Estimated by a model fitted to DFT

* P63/mmc Cr2AlC(0001) on Fd-3m YNi2(110): ML-r2SCAN+rVV10 ideal work of separation (W_sep) 4.37 J/m^2
* Ir (001)–BiOCl (001) interface: ML-r2SCAN+rVV10 (remark: this method failed a lab check: a work of adhesion's change between two substrates) separation work 0.63 J/m^2
* Cmce Ga(111) on P-6m2 NbN(10-12): ML-r2SCAN+rVV10 ideal work of separation (W_sep) 3.32 J/m^2
* Ag (001)–PbWO4 (001) interface: ML-r2SCAN+rVV10 (remark: this method failed a lab check: a work of adhesion's change between two substrates) separation work 0.63 J/m^2